Q: What does ML-r²SCAN give for Hf2Cd4MoAs4O21 (P2/c, No. 13)?
A: The birefringence Δn is 0.095.

Q: What does ML-r2SCAN+U+rVV10 and HSE06 give for Ga2CoO3(SeO4) (Pbcm, No. 57)?
A: The birefringence Δn is 0.057.

Q: What does ML-HSE06 give for Cs5(BI4)I4 (I-4)?
A: The birefringence Δn is 0.002.

Q: What does ML-HSE06 give for YTiSbO6 (P-31c, No. 163)?
A: The birefringence Δn is 0.198.